Surrogate-model predictions.

We ran ML-HSE06 on K2Cd7Pb3Cl22 (Pm, no. 6) and found that its estimated energy band gap is 4.50 eV.
When BiRhSe (P213, no. 198) is calculated with ML-QSGW, the estimated energy band gap is 0.69 eV.
When Sn2S(PS4)2 (Pnma) is calculated with ML-HSE06, the estimated energy band gap is 2.39 eV.
When FrBrF4 (Immm, no. 71) is calculated with ML-HSE06, the estimated energy band gap is 5.14 eV.
We ran ML-HSE06 on AlCu3Mo3As4O22 (Pm, no. 6) and found that its estimated energy band gap is 1.39 eV.
We ran ML-HSE06 on Ba7Ca(O2)8 (P41) and found that its estimated energy band gap is 4.31 eV.
We ran ML-HSE06 on SrY2Al2O7 (I4/mmm, no. 139) and found that its estimated energy band gap is 5.17 eV.
When CaCd3Se4 (I-42m, no. 121) is calculated with ML-HSE06, the estimated energy band gap is 2.13 eV.
We ran ML-HSE06 on Lu12Ga20O47Te (P1) and found that its estimated energy band gap is 3.03 eV.
We ran ML-HSE06 on Sr2LaGa3As2O13 (Cmm2, no. 35) and found that its estimated energy band gap is 4.44 eV.
We ran ML-HSE06 on LiGaSn2N4 (I-4, no. 82) and found that its estimated energy band gap is 1.90 eV.
We ran ML-HSE06 on NiTi(PO4)2 (C2/m, no. 12) and found that its estimated energy band gap is 3.56 eV.
When YScO2S (P4mm, no. 99) is calculated with ML-HSE06, the estimated energy band gap is 4.35 eV.
When H25C18I2O5 (P1, no. 1) is calculated with ML-HSE06, the estimated energy band gap is 2.99 eV.
We ran ML-GW (G0W0@r²SCAN) on LaAlBr6 (Pnna, no. 52) and found that its estimated energy band gap is 6.37 eV.
When Gd3Bi2Sb4I3O12 (P-1) is calculated with ML-HSE06, the estimated energy band gap is 2.36 eV.
We ran ML-HSE06 on LiTa3O8 (Cmmm, no. 65) and found that its estimated energy band gap is 4.14 eV.
When Ba3BiSb (P21/c, no. 14) is calculated with ML-HSE06, the estimated energy band gap is 0.97 eV.
When LiIn4Ga4Se3S12 (R3m) is calculated with ML-HSE06, the estimated energy band gap is 0.00 eV.
We ran ML-HSE06 on Zr2Be4H3 (Pm) and found that its estimated energy band gap is 0.00 eV.
We ran ML-HSE06 on MgZnTe2 (Pmn21, no. 31) and found that its estimated energy band gap is 2.64 eV.
We ran ML-HSE06 on KPo4B4ClO17 (Pc) and found that its estimated energy band gap is 3.60 eV.
When Ga4Hf5O16 (C2/m) is calculated with ML-HSE06, the estimated energy band gap is 5.33 eV.
When Cu2HfF8 (Imm2, no. 44) is calculated with ML-HSE06, the estimated energy band gap is 5.09 eV.